Surrogate-model predictions

Crystal; Space group; System; Functional; Remark; Result
rhombohedral LaAlO3; -; P_O–Y_Al; ML-predicted HSE06; shallow levels aren't counted; (7+/5+) level relative to the valence band maximum 0.8 eV
β-Si3N4; P63/m, No. 176; P_Si–Li_i; estimated HSE06; shallow levels aren't counted; (0/2-) level relative to the valence band maximum 4.36 eV
wurtzite GaN; -; In replacing Ga neighboring a vanadium interstitial defect; ML-predicted HSE06; shallow levels aren't counted; (3+/2+) level relative to the valence band maximum 1.23 eV
beta-Ga2O3; C2/m, No. 12; v_Ga–Li_i; surrogate HSE06; shallow levels aren't counted; (0/-) level relative to the valence band maximum 1.33 eV
alpha-quartz GeO2; P3121, No. 152; Be_Ge–P_Ge; surrogate HSE06; shallow levels aren't counted; (0/-) level relative to the valence band maximum 2.25 eV
bixbyite In2O3; -; Br_O–F_i; estimated HSE06; shallow levels aren't counted; (2+/0) level relative to the valence band maximum 0.9 eV
h-BN; P63/mmc; Y on B's site next to a vacancy of B; ML-estimated HSE06; shallow levels aren't counted; (0/-) level relative to the valence band maximum 2.58 eV
HfO2; Pca21, No. 29; N_O–Ni_Hf; surrogate HSE06; shallow levels aren't counted; (3+/2+) level relative to the valence band maximum 1.68 eV
sapphire (Al2O3); -; Cl_O–Cu_i; surrogate HSE06; shallow levels aren't counted; (3+/2+) level relative to the valence band maximum 2.29 eV
monoclinic ZrO2; -; Sr_Zr–N_i; estimated HSE06; shallow levels aren't counted; (3+/+) level relative to the valence band maximum 0.8 eV
HfZrO4; Pc; Na on Zr's site next to interstitial F, an ordered alloy; ML-estimated HSE06; shallow levels aren't counted; (0/-) level relative to the valence band maximum 1.07 eV
diamond (C); -; Ge_C–O_i; estimated HSE06; shallow levels aren't counted; (+/0) level relative to the valence band maximum 0.24 eV
cubic Y2O3; -; Cu_Y–Na_i; ML-estimated HSE06; shallow levels aren't counted; (+/0) level relative to the valence band maximum 1.13 eV
hexagonal La2O3; -; C_La–C_La; ML-predicted HSE06; shallow levels aren't counted; (4+/3+) level relative to the valence band maximum 0.61 eV
c-Si; -; Pd_Si–O_i; ML-predicted HSE06; shallow levels aren't counted; (0/-) level relative to the valence band maximum 0.94 eV
HfSiO4; I41/amd, No. 141; B_Hf–Ga_Hf; ML-estimated HSE06; shallow levels aren't counted; (4-/5-) level relative to the valence band maximum 7.21 eV
sinoite (Si2N2O); -; Sc_Si–Y_Si; surrogate HSE06; shallow levels aren't counted; (-/2-) level relative to the valence band maximum 2.31 eV
low quartz (SiO2); -; Cu_i–Li_i; ML-predicted HSE06; shallow levels aren't counted; (0/2-) level relative to the valence band maximum 7.76 eV
InGaZnO4; P2/m; Sb on Zn's site next to a vacancy of In, an ordered alloy; surrogate HSE06; shallow levels aren't counted; (2+/+) level relative to the valence band maximum 0.39 eV
4H-SiC; -; Se_Si–Ti_C; ML-estimated HSE06; shallow levels aren't counted; (0/-) level relative to the valence band maximum 2.88 eV
2H-MoS2; -; P_S–Mn_i; ML-estimated HSE06; shallow levels aren't counted; (+/0) level relative to the valence band maximum 1.19 eV
wurtzite AlN; -; Ga_Al–Cl_i; ML-HSE06; shallow levels aren't counted; (+/0) level relative to the valence band maximum 3.14 eV
zinc-blende GaAs; -; S_As–Ta_Ga; ML-estimated HSE06; shallow levels aren't counted; (3+/2+) level relative to the valence band maximum 0.02 eV
cubic Sc2O3; Ia-3; Sb on Sc's site next to Zr on Sc's site; ML-predicted HSE06; shallow levels aren't counted; (-/3-) level relative to the valence band maximum 5.47 eV